Machine-learning estimates, not calculations

Q: What does estimated DFT-HSE06 give for the Re_In-Si_In associate in bixbyite In₂O₃ (Ia3̄)?
A: The complex binding energy for (Re_In–Si_In) (q = +4) formed from Re_In (q = +3) + Si_In (q = +1) (energy cost of separating the pair) is -0.23 eV.

Q: What does surrogate DFT-HSE06 give for the Si_O-V_Si associate in Si₂N₂O (Cmc2₁)?
A: The complex binding energy for E_F = E_v + E_g/2 (energy cost of separating the pair) is 5.87 eV.

Task: estimate the estimated DFT-HSE06 result for C on O's site next to interstitial Co in rhombohedral LaAlO3 (R-3c).
Answer: complex binding energy for (C_O–Coᵢ) (q = +5) formed from C_O (q = +3) + Coᵢ (q = +2) (energy cost of separating the pair) 0.22 eV

Task: estimate the ML-predicted DFT-HSE06 result for the F_Se-Coᵢ associate in 2H-WSe₂.
Answer: complex binding energy for (F_Se–Coᵢ) (q = 0) formed from F_Se (q = 0) + Coᵢ (q = 0) (energy cost of separating the pair) 0.78 eV

Task: estimate the ML-DFT-HSE06 result for the C_Ga-Se_O associate in monoclinic Ga₂O₃.
Answer: complex binding energy for neutral defects (energy cost of separating the pair) 1.14 eV

Q: What does estimated DFT-HSE06 give for the Hf_Zn-Si_Te associate in cubic ZnTe?
A: The complex binding energy for E_F = E_v + E_g/2 (energy cost of separating the pair) is 1.68 eV.

Q: What does estimated DFT-HSE06 give for Cl replacing O next to B replacing Zn in wurtzite ZnO?
A: The complex binding energy for p-type limit, E_F = E_v (energy cost of separating the pair) is -0.3 eV.

Q: What does ML-predicted DFT-HSE06 give for the S_Ge-V_Ge associate in zinc blende Si₀.₅Ge₀.₅ (F4̄3m) (chemically ordered alloy)?
A: The complex binding energy for (S_Ge–V_Ge) (q = 0) formed from S_Ge (q = +1) + V_Ge (q = -1) (energy cost of separating the pair) is 1.75 eV.

Task: estimate the estimated DFT-HSE06 result for the Cu_Hf-W_Hf associate in ordered Hf₀.₅Zr₀.₅O₂ (Pc) (chemically ordered alloy).
Answer: complex binding energy for neutral defects (energy cost of separating the pair) 4.92 eV

Task: estimate the surrogate DFT-HSE06 result for the B_Al-Feᵢ associate in wurtzite AlN.
Answer: complex binding energy for (B_Al–Feᵢ) (q = +2) formed from B_Al (q = 0) + Feᵢ (q = +2) (energy cost of separating the pair) 1.35 eV

Q: What does estimated DFT-HSE06 give for the Bi_Si-Clᵢ associate in c-Si?
A: The complex binding energy for (Bi_Si–Clᵢ) (q = 0) formed from Bi_Si (q = 0) + Clᵢ (q = 0) (energy cost of separating the pair) is 0.58 eV.

Q: What does estimated DFT-HSE06 give for the Te_As-Clᵢ associate in cubic GaAs?
A: The complex binding energy for (Te_As–Clᵢ) (q = 0) formed from Te_As (q = +1) + Clᵢ (q = -1) (energy cost of separating the pair) is 0.51 eV.

Task: estimate the ML-DFT-HSE06 result for the Sc_Y-Cᵢ associate in C-type Y₂O₃.
Answer: complex binding energy for neutral defects (energy cost of separating the pair) 0.48 eV

Q: What does estimated DFT-HSE06 give for a W-on-Ca substitution next to a vanadium interstitial defect in CaF₂ (Fm3̄m)?
A: The complex binding energy for (W_Ca–vanadiumᵢ) (q = +3) formed from W_Ca (q = +1) + vanadiumᵢ (q = +2) (energy cost of separating the pair) is -0.3 eV.

Q: What does ML-DFT-HSE06 give for the As_Si-I_C associate in 4H-SiC (P6₃mc)?
A: The complex binding energy for (As_Si–I_C) (q = +4) formed from As_Si (q = +1) + I_C (q = +3) (energy cost of separating the pair) is -1.87 eV.

Q: What does ML-predicted DFT-HSE06 give for Al on B's site next to Sn on B's site in h-BN (P63/mmc)?
A: The complex binding energy for (Al_B–Sn_B) (q = -2) formed from Al_B (q = -1) + Sn_B (q = -1) (energy cost of separating the pair) is 0.32 eV.

Task: estimate the estimated DFT-HSE06 result for Mg on Hf's site next to Mn on Hf's site in HfSiO4 (I41/amd).
Answer: complex binding energy for (Mg_Hf–Mn_Hf) (q = +1) formed from Mg_Hf (q = 0) + Mn_Hf (q = +1) (energy cost of separating the pair) 0.53 eV

Task: estimate the estimated DFT-HSE06 result for the Cd_Al-Ge_Al associate in theta-Al₂O₃.
Answer: complex binding energy for n-type limit, E_F = E_c (energy cost of separating the pair) -0.25 eV

Q: What does ML-DFT-HSE06 give for the B_La-Ti_La associate in hexagonal La₂O₃?
A: The complex binding energy for neutral defects (energy cost of separating the pair) is 0.4 eV.

Task: estimate the ML-estimated DFT-HSE06 result for the B_Si-Ca_Si associate in quartz (SiO₂) (P3₂21).
Answer: complex binding energy for (B_Si–Ca_Si) (q = +1) formed from B_Si (q = 0) + Ca_Si (q = +1) (energy cost of separating the pair) 2.09 eV

Q: What does estimated DFT-HSE06 give for the N_O-Niᵢ associate in rutile TiO₂?
A: The complex binding energy for neutral defects (energy cost of separating the pair) is 1.89 eV.

Q: What does estimated DFT-HSE06 give for the Sc_Mo-Clᵢ associate in molybdenite (MoS₂) (P6₃/mmc)?
A: The complex binding energy for (Sc_Mo–Clᵢ) (q = -1) formed from Sc_Mo (q = -2) + Clᵢ (q = +1) (energy cost of separating the pair) is 1.51 eV.

Q: What does estimated DFT-HSE06 give for the N_Ge-Pd_Ge associate in diamond-cubic Ge (Fd3̄m)?
A: The complex binding energy for n-type limit, E_F = E_c (energy cost of separating the pair) is 0.96 eV.

Task: estimate the ML-estimated DFT-HSE06 result for the V_Hf-Liᵢ associate in ferroelectric orthorhombic HfO₂.
Answer: complex binding energy for (V_Hf–Liᵢ) (q = 0) formed from V_Hf (q = -1) + Liᵢ (q = +1) (energy cost of separating the pair) 2.03 eV

Q: What does ML-DFT-HSE06 give for the Al_Ti-Sb_Sr associate in tetragonal SrTiO₃?
A: The complex binding energy for neutral defects (energy cost of separating the pair) is 2.99 eV.

Task: estimate the surrogate DFT-HSE06 result for the Si_S-Nᵢ associate in zinc blende ZnS.
Answer: complex binding energy for (Si_S–Nᵢ) (q = +2) formed from Si_S (q = +1) + Nᵢ (q = +1) (energy cost of separating the pair) 2.13 eV

Q: What does estimated DFT-HSE06 give for the P_In-Cᵢ associate in CuAu-I ordered In₀.₅Ga₀.₅As (chemically ordered alloy)?
A: The complex binding energy for (P_In–Cᵢ) (q = +2) formed from P_In (q = +2) + Cᵢ (q = 0) (energy cost of separating the pair) is 0.93 eV.

Q: What does ML-estimated DFT-HSE06 give for the Fe_W-Hᵢ associate in 2H-WS₂ (P6₃/mmc)?
A: The complex binding energy for (Fe_W–Hᵢ) (q = +1) formed from Fe_W (q = 0) + Hᵢ (q = +1) (energy cost of separating the pair) is 0.33 eV.

Task: estimate the estimated DFT-HSE06 result for Sc on Cd's site next to Si on Cd's site in zinc-blende CdTe (F-43m).
Answer: complex binding energy for neutral defects (energy cost of separating the pair) 0.2 eV

Task: estimate the ML-DFT-HSE06 result for the Mn_Ga-Ti_Ga associate in wurtzite GaN (P6₃mc).
Answer: complex binding energy for (Mn_Ga–Ti_Ga) (q = +2) formed from Mn_Ga (q = +1) + Ti_Ga (q = +1) (energy cost of separating the pair) -0.28 eV

Q: What does ML-estimated DFT-HSE06 give for the F_O-K_Zr associate in monoclinic ZrO₂?
A: The complex binding energy for (F_O–K_Zr) (q = +2) formed from F_O (q = +1) + K_Zr (q = +1) (energy cost of separating the pair) is 0.47 eV.

Task: estimate the ML-estimated DFT-HSE06 result for the Sr_In-V_Ga associate in InGaZnO₄ (P2/m) (chemically ordered alloy).
Answer: complex binding energy for neutral defects (energy cost of separating the pair) 1.28 eV